Machine-learning estimates, not calculations

{"compound": "diamond cubic Si", "space_group": "Fd-3m", "system": "nearest-neighbour pair of one Co atom in an interstitial position and one Li atom in an interstitial position", "method": "ML-estimated HSE06", "fixed-charge binding energy for Co_i(0) + Li_i(+1) → Co_i–Li_i(+1) [eV]": 0.13}
{"compound": "ZB GaAs", "system": "1NN complex of Be occupying one Ga site with the Te-on-As substitution", "method": "ML-predicted HSE06", "binding energy (positive if they attract) (Fermi level at mid-gap) [eV]": 0.48}
{"compound": "monoclinic HfO2", "system": "one K atom in an interstitial position in the first coordination shell of interstitial Cu", "method": "surrogate HSE06", "binding energy evaluated at mid-gap [eV]": -0.02}
{"compound": "alpha-quartz SiO2", "space_group": "P3221", "system": "Y_Si-V_Si pair", "method": "surrogate HSE06", "binding energy with pair and constituents neutral [eV]": 3.55}
{"compound": "4H-SiC", "system": "substitutional Au on the Si sublattice paired with a missing C atom", "method": "ML-estimated HSE06", "binding energy of the pair in charge state +1 [eV]": 3.2}
{"compound": "hafnon, HfSiO4", "system": "Sr on Hf's site next to a vacancy of Si", "method": "surrogate HSE06", "binding energy of the pair in charge state -1 [eV]": 1.55}
{"compound": "rock-salt MgO", "system": "nearest-neighbor pair of a Cl atom at an interstitial site and substitutional Ga on the Mg sublattice", "method": "estimated HSE06", "binding energy of the pair in charge state -2 [eV]": 0.36}
{"compound": "bulk hexagonal BN", "system": "Cd occupying one B site immediately neighbouring the B-on-N substitution", "method": "ML-estimated HSE06", "binding energy for all-neutral constituents [eV]": 2.74}
{"compound": "α-Al2O3", "space_group": "R-3c", "system": "F_i defect with a single K interstitial as its nearest neighbour", "method": "ML-estimated HSE06", "energy lowering upon pairing, F_i(+1) + K_i(+1) → F_i–K_i(+2) [eV]": 0.01}
{"compound": "wurtzite AlN", "system": "extra, interstitial N atom beside C substituting for N", "method": "ML-predicted HSE06", "binding energy (positive if they attract) (C_N(-1) + N_i(-1) → C_N–N_i(-2)) [eV]": -0.17}
{"compound": "rhombohedral LaAlO3", "system": "Sb replacing an Al atom paired with a vacancy on the Al site", "method": "surrogate HSE06", "binding energy for Sb_Al(+2) + v_Al(0) → Sb_Al–v_Al(+2) [eV]": 0.43}
{"compound": "zinc-blende ZnS", "space_group": "F-43m", "system": "Sr at a Zn site paired with a H interstitial", "method": "surrogate HSE06", "binding energy for all-neutral constituents [eV]": 0.19}